Estimated by a model fitted to DFT

Within ML-estimated r2SCAN+rVV10, a film of orthorhombic CuSe₂ (010) on cubic FeSi (110) (remark: this method failed a lab check: work of separation) is found to have a work of separation of 1.81 J/m².

Within ML-estimated r2SCAN+rVV10, the Pb (111)/Y₂Si₂O₇ (111) interface (remark: this method failed a lab check: a work of adhesion's change between two substrates) is found to have a work of separation of 0.46 J/m².

a film of B32 LiGa (111) on cubic AcH₂ (111) was studied in ML-estimated r2SCAN+rVV10, where its work of separation equals 1.22 J/m².

a film of α-NaFeO2-type KBiS₂ (101̄4) on body-centered cubic Ag₃PO₄ (100) was studied in ML-estimated r2SCAN+rVV10, where its work of separation equals 0.84 J/m².

Within ML-estimated r2SCAN+rVV10, the CuZn (110)/B-terminated YB₂ (0001) interface (remark: this method has passed no lab check, and failed one on pairs that react) is found to have a work of separation of 3.99 J/m².

Within ML-estimated r2SCAN+rVV10, a film of hexagonal Ti₂AlC (0001) on rhombohedral LaAlO₃ (112̄0) (remark: this method failed a lab check: work of separation) is found to have a work of separation of 2.46 J/m².

Within ML-estimated r2SCAN+rVV10, a film of α-W (100) on L12 TmIn₃ (100) is found to have a work of separation of 4.1 J/m².

Fd-3m Ge(110) on P63mc ZnO(10-10) was studied in ML-estimated r2SCAN+rVV10, where its work of separation equals 1.22 J/m².